Surrogate-model predictions

* face-centered cubic Ag (111)/orthorhombic HfSi (001) stack: surrogate r²SCAN+rVV10 separation work 2.28 J/m²
* cubic NbN (100)/GaSe (0001) [P6<sub>3</sub>/mmc] stack: surrogate r²SCAN+rVV10 (remark: this method failed a lab check: work of separation) separation work 0.78 J/m²
* monoclinic HfZrO<sub>4</sub> (001) [ferroelectric hafnia (100)]/cubic PbTe (100) stack: surrogate r²SCAN+rVV10 separation work 0.53 J/m²
* monoclinic Hf<sub>2</sub>Te (100)/orthorhombic GeS (001) stack: surrogate r²SCAN+rVV10 (remark: this method failed a lab check: work of separation) separation work 1.21 J/m²
* P63/mmc NiAs(10-10) on P63mc AlN(10-10): surrogate r²SCAN+rVV10 (remark: this method failed a lab check: work of separation) separation work 1.47 J/m²
* tetragonal TiAl (001)/tetragonal TaMoN (001) stack: surrogate r²SCAN+rVV10 separation work 3.52 J/m²
* tetragonal Mo<sub>3</sub>B<sub>2</sub> (100)/orthorhombic ZrPtGe (100) stack: surrogate r²SCAN+rVV10 separation work 4.34 J/m²
* tetragonal Hf<sub>3</sub>Si<sub>2</sub> (100)/tetragonal HgI<sub>2</sub> (001) stack: surrogate r²SCAN+rVV10 (remark: this method failed a lab check: work of separation) separation work 2.01 J/m²
* TaB (101) (CrB type) with a Ca (111) overlayer: surrogate r²SCAN+rVV10 (remark: this method has passed no lab check, and failed one on pairs that react) ideal work of separation (W<sub>sep</sub>) 2.3 J/m²
* orthorhombic LaRh (001)/trigonal Ag<sub>2</sub>F (10-10) stack: surrogate r²SCAN+rVV10 separation work 2.94 J/m²
* cubic MgPd (100)/tetragonal InGaSb<sub>2</sub> (100) [zincblende (110)] stack: surrogate r²SCAN+rVV10 (remark: this method failed a lab check: work of separation) separation work 2.16 J/m²
* tetragonal Ti<sub>5</sub>Se<sub>4</sub> (110)/hexagonal Ru (10-10) stack: surrogate r²SCAN+rVV10 separation work 2.69 J/m²